Estimated by a model fitted to DFT

Compound & Functional & Remark & Result \\
\hline
Nb$_5$Si$_3$(110) grown on IrO$_2$(100) & estimated r2SCAN+rVV10 & - & ideal work of separation (W$_{sep}$) 5.05 J m-2 \\
Zn(0001) on top of LaOCl(001) (matlockite structure) & estimated r2SCAN+rVV10 & this method failed a lab check: a work of adhesion's change between two substrates & separation work 0.34 J m-2 \\
PtSe$_2$(0001) grown on Zr$_5$Si$_3$(10$\bar{1}$0) & estimated r2SCAN+rVV10 & - & ideal work of separation (W$_{sep}$) 2.29 J m-2 \\
YB$_2$(10$\bar{1}$0) grown on WSi$_2$(001) & estimated r2SCAN+rVV10 & - & ideal work of separation (W$_{sep}$) 4.37 J m-2 \\
cubic TaN(100) grown on ZnSe$_2$(100) & estimated r2SCAN+rVV10 & this method failed a lab check: work of separation & ideal work of separation (W$_{sep}$) 1.7 J m-2 \\
Ag(100) grown on CaZn$_2$As$_2$(10$\bar{1}$1) & estimated r2SCAN+rVV10 & this method failed a lab check: work of separation & ideal work of separation (W$_{sep}$) 1.02 J m-2 \\
hexagonal Co(0001) grown on NbGe$_2$(10$\bar{1}$0) & estimated r2SCAN+rVV10 & - & ideal work of separation (W$_{sep}$) 3.29 J m-2 \\
K(100) grown on NdPt$_2$(110) & estimated r2SCAN+rVV10 & - & ideal work of separation (W$_{sep}$) 1.14 J m-2 \\
CoPt(101) grown on HfSi(110) & estimated r2SCAN+rVV10 & - & ideal work of separation (W$_{sep}$) 3.47 J m-2 \\
Ta(110) on top of HfSi(210) (FeB structure) & estimated r2SCAN+rVV10 & this method has passed no lab check, and failed one on pairs that react & separation work 4 J m-2 \\
TiAl(001) grown on SrZn$_2$P$_2$(10$\bar{1}$1) & estimated r2SCAN+rVV10 & this method failed a lab check: work of separation & ideal work of separation (W$_{sep}$) 2.82 J m-2 \\
K$_2$Te(111) grown on trigonal GeO$_2$(10$\bar{1}$0) & estimated r2SCAN+rVV10 & - & ideal work of separation (W$_{sep}$) 1.13 J m-2 \\
F-43m AlAs(110) on Fddd Ag2SO4(011) & estimated r2SCAN+rVV10 & - & ideal work of separation (W$_{sep}$) 1.64 J m-2 \\
Y$_2$C(0001) grown on Pd$_2$B(010) & estimated r2SCAN+rVV10 & - & ideal work of separation (W$_{sep}$) 3.09 J m-2 \\
Nb$_3$S$_4$(11$\bar{2}$0) grown on NbP(001) & estimated r2SCAN+rVV10 & - & ideal work of separation (W$_{sep}$) 2.51 J m-2 \\
NdRhO$_3$(100) grown on Cu$_3$NbS$_4$(110) & estimated r2SCAN+rVV10 & - & ideal work of separation (W$_{sep}$) 1.42 J m-2 \\